## KNbO$_{3}$/KTa$_{0.25}$Nb$_{0.75}$O$_{3}$ heterostructure, strained to AgNbO$_{3}$ (001)
an ML model of a dielectric-dependent hybrid with spin–orbit coupling results
remark: this method failed a lab check
valence band discontinuity ΔE$_{v}$ (positive if higher in KNbO$_{3}$): 0.06 eV

## La7Bi in Fm-3m
ML-DFT-r2SCAN results
incompressibility: 30.8 GPa

## Fe$_{4}$Ni$_{8}$Al$_{3}$P in #107
ML-DFT-r2SCAN results
predicted band gap: 0.00 eV

## Al$_{0.5}$Ga$_{0.5}$P/AlAs$_{0.4375}$P$_{0.5625}$ heterostructure, strained to AlAs (001)
ML-HSE06 with spin–orbit coupling results
remark: this method failed a lab check
valence band discontinuity ΔE$_{v}$ (positive if higher in Al$_{0.5}$Ga$_{0.5}$P): 0.16 eV